This document contains no calculations or measurements, only machine-learned estimates of what each named method would give. Some random noise has been added.

The entry for the Re/Si(001) heterointerface hosting a single W interstitial (remark: an idealized interface) records the ML-estimated r2SCAN segregation energy as -3.0 eV.
The entry for the Pt interstitial at the interface that Si(110) forms with ScGe (CrB type) (remark: an idealized interface) records the ML-estimated r2SCAN interfacial dopant segregation energy as -2.3 eV.
For B at an interstitial site at the PtSn4/Si(110) interface (remark: an idealized interface), the energy of segregation (dopant at the optimal interface site minus dopant in the semiconductor) at the ML-estimated r2SCAN level of theory is -3.5 eV.
The value we adopt for the ML-estimated r2SCAN segregation energy (final minus initial energy as the dopant leaves the semiconductor interior for the best interface site) of C occupying one Ge site located at the Ge(110)/VGe2 boundary (remark: an idealized interface) is about -0.8 eV.
[ML-estimated r2SCAN] The segregation energy (energy change on moving the dopant from inside the semiconductor to its most stable interface site) for interstitial Ag at the junction of CrGe (FeSi type) and Si(111) (remark: an idealized interface) is -1.38 eV.
Within the ML-estimated r2SCAN approximation, the segregation energy per atom (most stable interface position minus a position inside the semiconductor) for a single N interstitial at the interface of Ge(110) with an overlayer of ZrSi2 (remark: an idealized interface) takes the value -3.21 eV.
For an interface between TaSi2 and Ge(111) containing interstitial Sc (remark: an idealized interface), the interface segregation energy (lowest-energy interface site minus semiconductor bulk site) expected from ML-estimated r2SCAN is about -1.8 eV.
Result for S on a host lattice site located at the SiGe(110)/ZrGe2 (C49) boundary (remark: an idealized interface), ML-estimated r2SCAN level, solute segregation energy (energy with the dopant at its preferred interface site less that with it in the semiconductor): -2.2 eV.
With exchange and correlation described by ML-estimated r2SCAN, the segregation energy (final minus initial energy as the dopant leaves the semiconductor interior for the best interface site) for interstitial F at the junction of Ni5Ga3 (relaxed from COD 1523251) and Si(111) (remark: an idealized interface) is about -2.0 eV.
The table lists the ML-estimated r2SCAN interface segregation energy (referenced to the dopant inside the semiconductor, negative if the best interface site attracts it) for the Cl interstitial at the plane of contact between amorphous Al2O3 and Si3Ge(001) (remark: an idealized interface; a learned potential made the glass) as -2.66 eV.
When an interface between V3Ge (relaxed from COD 1538974) and SiGe(110) containing interstitial Cu (remark: an idealized interface) is treated with ML-estimated r2SCAN, the best-site segregation energy is -1.8 eV.
For the segregation energy (negative when the best interface site is more stable than a site inside the semiconductor) of N on the Si sublattice at an interface site in the Fe3Si (D03)/Si(111) stack (remark: an idealized interface), ML-estimated r2SCAN yields -1.45 eV.
